Surrogate-model predictions

surrogate r2SCAN+rVV10 predicts that hexagonal V2AlC(0001) on top of cubic PbS(100) (remark: this method failed a lab check: work of separation) has a separation work of 3.18 J m-2.

surrogate r2SCAN+rVV10 predicts that Mn5Si3-type Ti5Si3(10-10) on top of orthorhombic Gd3NbO7(100) (remark: this method failed a lab check: work of separation) has a separation work of 2.27 J m-2.

surrogate r2SCAN+rVV10 gives Cmcm VB(001) on Pmmn TaNi3(010) a separation work of 5.78 J m-2.

surrogate r2SCAN+rVV10 gives face-centered cubic Th(110) on top of orthorhombic KAuO2(001) (remark: this method failed a lab check: work of separation) a separation work of 0.23 J m-2.

surrogate r2SCAN+rVV10 gives I41md NbP(101) on Pnma GdScO3(001) (remark: this method failed a lab check: work of separation) a separation work of 1.68 J m-2.

surrogate r2SCAN+rVV10 gives hexagonal NiAs(10-11) on top of rutile-type IrO2(101) a separation work of 2.05 J m-2.

surrogate r2SCAN+rVV10 gives face-centered cubic Au(111) on top of cubic Mo3Si(100) a separation work of 3.04 J m-2.

surrogate r2SCAN+rVV10 predicts that Fm-3m SnTe(100) on P42/mcm AgTaF6(001) has a separation work of 0.53 J m-2.

surrogate r2SCAN+rVV10 gives orthorhombic Ru5Si3(010) on top of cubic Li2Te(111) (remark: this method failed a lab check: work of separation) a separation work of 1.27 J m-2.

surrogate r2SCAN+rVV10 predicts that hexagonal GaS(0001) on top of chalcopyrite MgGeAs2(100) has a separation work of 0.26 J m-2.

surrogate r2SCAN+rVV10 gives P-6m2 MoP(10-10) on P4/mbm RbAlF4(111) (remark: this method failed a lab check: work of separation) a separation work of 0.29 J m-2.

surrogate r2SCAN+rVV10 gives Al3Sc(111) on an ilmenite-type MgTiO3(0001) substrate (remark: this method failed a lab check: a work of adhesion's change between two substrates) an ideal work of separation (W_sep) of 0.97 J m-2.

surrogate r2SCAN+rVV10 predicts that orthorhombic ZnGeN2(010) on top of monoclinic As2Te3(001) has a separation work of 0.6 J m-2.

surrogate r2SCAN+rVV10 gives orthorhombic YCuS2(100) on top of tetragonal GeO2(110) a separation work of 1.52 J m-2.

surrogate r2SCAN+rVV10 gives hexagonal Mg(10-11) on top of tetragonal SrS2(001) (remark: this method failed a lab check: work of separation) a separation work of 2.05 J m-2.

surrogate r2SCAN+rVV10 gives rhombohedral MgAl2Se4(0001) on top of cubic GaAs(100) a separation work of 0.22 J m-2.